monoclinic LiHCO3 (P21/c, monoclinic) by ML-r2SCAN+rVV10 -> predicted energy gap 6.11 eV
amorphous Si26S74 by ML-HSE06 (remark: a learned potential made the glass) -> predicted gap without tail states 3.79 eV
VNi2Ga on InAs(001) by ML-r2SCAN with HSE06 band edges (remark: this method failed a lab check) -> Schottky barrier to the conduction band -0.47 eV
orthorhombic Sc4AuPt3 (Amm2, orthorhombic) by ML-r2SCAN -> formation enthalpy -1.18 eV atom⁻¹
GaAsP (18.75% P)/In0.75Ga0.25As0.0625P0.9375 interface, (001) orientation, at the in-plane lattice constant of GaAs by ML-HSE06 with spin–orbit coupling (remark: this method failed a lab check) -> valence band lineup (GaAs0.8125P0.1875 measured from In0.75Ga0.25As0.0625P0.9375) 0.26 eV
Cd4MgSe5 (I-4), (101) surface by ML-r2SCAN+rVV10 -> VBM depth below vacuum 6.09 eV
monoclinic BaCaI4 (P2/c, monoclinic) by ML-r2SCAN+rVV10 -> formation enthalpy -1.95 eV atom⁻¹
triclinic Ba2Sr2GeTe8 (P-1, triclinic) by ML-r2SCAN+rVV10 -> hole eff. mass 0.75 m₀